Read every value below as a machine-learned estimate of what the stated method would give, not as a calculation or measurement. Some random noise has been added.

Checked the estimated HSE06 total association energy (energy released when the vacancy and all dopants come together, all species neutral) for a cluster of two Te and two S substituted next to a vacancy in silicon and got about 11.0 eV.
In the case of silicon containing substitutional Al on the Si site and a substitutional vanadium atom as nearest neighbours (remark: all defects neutral), the pair binding energy from estimated HSE06 is 0.5 eV.
The estimated HSE06 number for the pairing energy (isolated neutral defects minus neutral pair, positive if bound) of a single Mn atom replacing Ge as a nearest neighbour of Cr at an interstitial site in germanium is 2.9 eV.
Note on a defect pair in SiGe, ordered as zinc blende (the real alloy is random) with the Cd-on-Ge substitution next to O on the Ge sublattice: binding energy (cost of moving the two defects far apart, all species neutral) with estimated HSE06 is 1.5 eV.
The estimated HSE06 number for the sequential binding energy (energy with which the preformed neutral cluster holds one further neutral interstitial) of the defect in silicon made by adding a single Zr interstitial to the vacancy-centred In3V cluster is 1.5 eV.
Estimated HSE06 pairwise binding energy for the nearest-neighbour configuration of interstitial Ru and a single W atom replacing Ge in SiGe, ordered as zinc blende (the real alloy is random) (remark: all defects neutral): 2.18 eV.
In the case of a single Mo interstitial added to the BiV cluster in germanium, the trap binding energy (last interstitial only, all species neutral, positive if trapped) from estimated HSE06 is about 2.5 eV.
Result for S substituting for Ge paired with the Fe_Ge substitutional defect at nearest-neighbour distance in germanium, estimated HSE06 level, defect binding energy (pair and separate parts all uncharged, positive means bound): about 2.3 eV.
According to estimated HSE06, the pair binding strength (energy by which the neutral pair lies below its separate neutral constituents) for one Pt atom in an interstitial position immediately neighbouring Cl on a host lattice site in silicon equals about 2.3 eV.
According to estimated HSE06, the binding energy (cost of moving the two defects far apart, all species neutral) for a pair of adjacent defects in silicon comprising Y on a host lattice site and a single Co atom replacing Si equals 1.8 eV.
Here the neutral binding energy (referenced to the two isolated neutral defects, positive if pairing is favoured) for the S_i defect in the first coordination shell of the Y_Si substitutional defect in silicon is given by estimated HSE06 as 1.86 eV.
Note that the estimated HSE06 defect-defect binding energy for a vacancy on the Ge sublattice with the Mn-on-Si substitution as its nearest neighbour in SiGe, ordered as zinc blende (the real alloy is random) (remark: all defects neutral) is 1.9 eV.
